| Crystal | Symmetry | Functional | Remark | Result |
|---|---|---|---|---|
| Ta3FeBi12O28 | P1 | ML-r2SCAN+rVV10 | - | estimated band gap Eg 0.7 eV |
| PtPdS4 | C2/m | ML-r2SCAN+rVV10 | - | estimated band gap Eg 0.5 eV |
| monolayer BiOBr on As(01-12) | - | ML-r2SCAN+rVV10 with HSE06 band edges | this method failed a lab check | φBn -0.2 eV |
| Ga20Te22S58 glass | - | ML-r2SCAN+rVV10 | a learned potential made the glass | elastic modulus (E) 24 GPa |